formula  space group  functional  imaginary part of the dielectric constant due to interband transitions at 1.25 eV
MnNb₁₀W₇  I4/mmm, tetragonal  ML-DFT (r2SCAN)  33.7
Sr₄Ge₃Pd₄Rh₃  C2, monoclinic  ML-DFT (r2SCAN)  24.4
La₄Y₈MgZr₃  P4/mmm, tetragonal  ML-DFT (r2SCAN)  34.5
Sr₂CaLaGe₄Pd₄  R3̄m, rhombohedral  ML-DFT (r2SCAN)  19.3
TaW₆Re  Cmmm, orthorhombic  ML-DFT (r2SCAN)  32.5
La₃Pd₃Se₄  I4̄3d, cubic  ML-DFT (r2SCAN)  2.90
Ba₃Te₂PPd₄  Pm, monoclinic  ML-DFT (r2SCAN)  6.3
ScZn₁₂  I4/mmm, tetragonal  ML-DFT (r2SCAN)  30.9
HfIrSn  P2₁/m, monoclinic  ML-DFT (r2SCAN)  17.0
Mg₄Rh₃Au  I4/mmm, tetragonal  ML-DFT (r2SCAN)  26.3
Ca₇Rh₂Au₂  Imm2, orthorhombic  ML-DFT (r2SCAN)  26.1
CaNi₄Al₈  I4/mmm, tetragonal  ML-DFT (r2SCAN)  27.4
ordered Ti₁.₅Hf₀.₅MgC  P3m1, trigonal  ML-DFT (r2SCAN)  21.5
Ba₂Pd₃Ga₄Ag  C2/m, monoclinic  ML-DFT (r2SCAN)  29.1
TiAu₈Al₂  C2/m, monoclinic  ML-DFT (r2SCAN)  44.5
MgSc4WC2S2  P-6m2  ML-DFT (r2SCAN)  15.6
Ti₂Al₁₃Pd₇PtRh₅  P3m1, trigonal  ML-DFT (r2SCAN)  26.3
CsEr₂TiS₇  P6₃/m, hexagonal  ML-r²SCAN+rVV10  0.514
CoPtAs₂  P3̄m1, trigonal  ML-DFT (r2SCAN)  27.4
CaNi2Mn  R-3m  ML-DFT (r2SCAN)  22.6
Y₃Al₃Fe₃PdRh₂  P6̄m2, hexagonal  ML-DFT (r2SCAN)  30.3
Fe₃NiSi₄  R3, rhombohedral  ML-DFT (r2SCAN)  20.4
ScNbP₂  R3m, rhombohedral  ML-DFT (r2SCAN)  20.2
Ti₆Ga₈Ni₇Pt₁₂  P3̄m1, trigonal  ML-DFT (r2SCAN)  31.6